Predictions of a model fitted to DFT:

When IrOsBr2Cl2F4 (P-1) is calculated with ML-r2SCAN+rVV10, the mean electron effective mass is 13 electron masses.